Values estimated by a neural network for known or invented materials (not calculations).

1. orthorhombic Cu2 Ge1 Se2 Te1 (Cmc21): ML-r²SCAN+rVV10 estimated band-gap energy 0.1 eV